Ti<sub>3</sub>C<sub>2</sub>Cl<sub>2</sub>/monolayer bismuth oxychloride contact; ML-r²SCAN+rVV10 with HSE06 band edges (remark: this method failed a lab check); electron barrier 0.0 eV
silver(100)/monolayer gallium telluride contact; ML-r²SCAN+rVV10 with HSE06 band edges (remark: this method failed a lab check); electron barrier 0.5 eV
niobium diselenide/monolayer α-In<sub>2</sub>Se<sub>3</sub> (octahedral indium down) contact; ML-r²SCAN+rVV10 with HSE06 band edges (remark: this method failed a lab check); electron barrier 0.3 eV
monolayer Sb2Te3 on TiTe2; ML-r²SCAN+rVV10 with HSE06 band edges (remark: this method failed a lab check); electron barrier 0.4 eV
tantalum(110)/monolayer zirconium triselenide contact; ML-r²SCAN+rVV10 with HSE06 band edges (remark: this method failed a lab check); electron barrier 0.1 eV
cobalt disilicide (110)/monolayer germanium monosulfide contact; ML-r²SCAN+rVV10 with HSE06 band edges (remark: this method failed a lab check); electron barrier 1.2 eV
titanium diselenide/monolayer bismuth telluride contact; ML-r²SCAN+rVV10 with HSE06 band edges (remark: this method failed a lab check); electron barrier 0.3 eV
tungsten disilicide (110)/monolayer platinum ditelluride contact; ML-r²SCAN+rVV10 with HSE06 band edges (remark: this method failed a lab check); electron barrier 0.8 eV